Estimates for ideal, clean interfaces

Within ML-predicted r²SCAN+rVV10, Ni₅Ge₃ (100) (C2) on a MoSi₂ (001) (I4/mmm) substrate is found to have a work of separation of 3.94 J/m2.
MgSiAs₂ (001) (I-42d) on a CuAlO₂ (01-12) (R-3m) substrate was studied in ML-predicted r²SCAN+rVV10, where its work of separation equals 1.03 J/m2.